{"compound": "ZrVSi on 4H-SiC(000-1)", "method": "ML-DFT (r2SCAN)", "interfacial energy γ [J/m²]": 1.78}
{"compound": "HfZn₂ on an AlGaN₂(0001) substrate", "method": "ML-DFT (r2SCAN)", "interfacial energy γ [J/m²]": -0.51}
{"compound": "Sc₃In on an InAlAs₂(001) substrate", "method": "ML-DFT (r2SCAN)", "interfacial energy γ [J/m²]": -1.19}
{"compound": "WP2 on GaSb(001)", "method": "ML-DFT (r2SCAN)", "interfacial energy γ [J/m²]": 1.43}
{"compound": "YZn₃ on a 4H-SiC(0001) substrate", "method": "ML-DFT (r2SCAN)", "interfacial energy γ [J/m²]": 1.61}
{"compound": "Y₂Au on an InAlP₂(001) substrate", "method": "ML-DFT (r2SCAN)", "interfacial energy γ [J/m²]": -1.40}
{"compound": "ScIr on a GaN(000-1) substrate", "method": "ML-DFT (r2SCAN)", "interfacial energy γ [J/m²]": 1.39}
{"compound": "Ti₂AlC on a CdS(0001) substrate", "method": "ML-DFT (r2SCAN)", "interfacial energy γ [J/m²]": -1.66}
{"compound": "Nb₃Pt on a GaP(110) substrate", "method": "ML-DFT (r2SCAN)", "interfacial energy γ [J/m²]": 0.65}
{"compound": "Mg₂Er on a 6H-SiC(000-1) substrate", "method": "ML-DFT (r2SCAN)", "interfacial energy γ [J/m²]": 0.97}
{"compound": "Tb on BeTe(001)", "method": "ML-DFT (r2SCAN)", "interfacial energy γ [J/m²]": -1.58}
{"compound": "VNi₃ on a Si(110) substrate, with interfacial Ag", "method": "ML-DFT (r2SCAN)", "interfacial energy γ [J/m²]": 0.20}